| formula | symmetry | system | functional | isotopically pure lattice thermal conductivity [W/(m K)] |
|---|---|---|---|---|
| Ba2 O6 Pd3 Zn1 | Fmmm | at 300 K | ML-r²SCAN | 2.19 |